Machine-learning estimates, not calculations

| Crystal | System | Method | Result |
|---|---|---|---|
| monoclinic HfO2 | complex of N replacing an O atom and a Re atom occupying a Hf site | estimated HSE06 | energy released by the reaction N_O(-1) + Re_Hf(+3) → N_O–Re_Hf(+2) 1.87 eV |
| 4H-SiC | vanadium substitutional on silicon complexed with a gold substitutional on carbon | ML-predicted HSE | complex binding energy (> 0 is attractive) for (Au<sub>C</sub>-vanadium<sub>Si</sub>)<sup>2-</sup> formed from Au<sub>C</sub><sup>1-</sup> + vanadium<sub>Si</sub><sup>1-</sup> 1.39 eV |
| β-Ga2O3 | substitutional Mo on the Ga site in the first coordination shell of Ti at a site normally held by Ga | surrogate HSE06 | binding energy of the 0 complex 0.05 eV |
| sapphire (Al2O3) | O at an interstitial site adjacent to F substituting for O | ML-predicted HSE06 | binding energy when E_F lies at mid-gap 1.72 eV |